These calculated values have been blurred a little, so none is exact.

If you need the (−4/−3) transition level above the valence band for the Be_Al-Vac_Al complex in w-AlN (remark: Be_Al–v_Al(-4) may not be converged; Be_Al–v_Al can rearrange into a lower defect), approximate DFT-HSE06 gives about 4.49 eV.
If approximate DFT-r2SCAN is used for Se replacing Ge or Si at the interface between Si0.5Ge0.5 and the Si(001) substrate (1.69×10¹⁴ cm⁻²) (remark: the alloy is an ordered stand-in), the resulting segregation energy E_seg from the Si0.5Ge0.5 interior is about -0.03 eV.
For the B_Si-Si_N complex in beta-Si3N4 (remark: B_Si–Si_N can rearrange into a lower defect), the (+1/+2) double donor level above the valence band at the approximate PBE0 level of theory is about 2.11 eV.
The entry for the C_O-Zr_Hf complex in monoclinic HfO2 (remark: C_O–Zr_Hf(+6) has rearranged away from the named sites; C_O–Zr_Hf(+6) may not be converged; the host may rearrange around C_O(+6); C_O(+6) may not be converged) records the approximate DFT-HSE06 association energy (isolated defects minus complex) for Fermi level at the host's own trapped hole's level as -0.29 eV.
If approximate DFT-r2SCAN is used for Zn migration by the interstitial mechanism in HfZrO4 (Pc, ordered ferroelectric, charge 0), the resulting two-dimensional migration barrier ΔEm in the (0 1 0) plane (upper limit) is about 1.72 eV.
The table lists the approximate DFT-r2SCAN metastable (−2/−1) double acceptor level above the valence band for Al on Hf's site next to interstitial Cu in monoclinic HfO2 (P21/c) as 4.30 eV.
Evaluating the (−2/−1) double acceptor level below the conduction band for B on Si's site next to B on Si's site in 4H-SiC (P63mc) with approximate DFT-HSE06 gives 1.86 eV.
